Estimated by a model fitted to DFT

According to ML-estimated DFT-HSE06, Al on Hf's site next to a vacancy of Hf in monoclinic HfO2 (P21/c) has a binding energy Eb (positive = bound) for (Al(Hf)-V(Hf))³⁻ formed from Al(Hf)⁻ + V(Hf)²⁻ of 0.76 eV. According to surrogate DFT-r2SCAN, the rhenium–vacancy pair moving on the silicon sublattice in SiC (F-43m, No. 216) (3C, 2- charge state) has a migration barrier of 3.61 eV. According to ML-estimated DFT-HSE06, a complex of nitrogen substituting for oxygen and a vacancy on the zirconium sublattice (N(O)–V(Zr)) in m-ZrO2 (remark: shallow levels aren't counted) has an E(+/0) - E_VBM of 2.49 eV. At the ML-estimated DFT-HSE06 level, a complex of carbon substituting for gallium and interstitial oxygen (C(Ga)–O(i)) in GaN shows a binding energy Eb (positive = bound) for (C(Ga)-O(i))⁻ formed from C(Ga)⁺ + O(i)²⁻ of 2.44 eV.